crystal  space group  system  theory  remark  result
AgGaSiS  Cc  neutral S vacancy, S-rich regime  ML-r2SCAN+rVV10  -  E_f 2.57 eV
In0.5Ga0.5As/In0.6875Al0.3125As0.375P0.625 on InP(001)  -  -  ML-HSE06 + spin-orbit coupling  this method failed a lab check  conduction band offset (second layer relative to the first layer) 0.52 eV
P4/nmm ZrSiS(001) on P4/nmm ZrS(001)  -  -  ML-r2SCAN+rVV10  this method failed a lab check  ideal work of separation 0.69 J m-2
NaAl3As2Se2  P-4m2  neutral Al vacancy, Al-rich regime  ML-r2SCAN meta-GGA  -  E_f 4.25 eV